| Crystal | Symmetry | Method | Remark | Result |
|---|---|---|---|---|
| Sc6Sr5In | Cmmm | ML-r²SCAN | - | bulk modulus 28.8 GPa |
| In0.25Ga0.75Sb/AlAs0.3125Sb0.6875 on GaSb(001) | - | ML-HSE06 + SOC | this method failed a lab check | hole barrier from the first layer into the second 0.63 eV |
| MgAl8(310) surface | I4/mmm | ML-r²SCAN | - | work function 4.00 eV |
| a-Te49Hf46In5 | - | ML-r2SCAN+rVV10 | a learned potential made the glass | Young's modulus 53 GPa |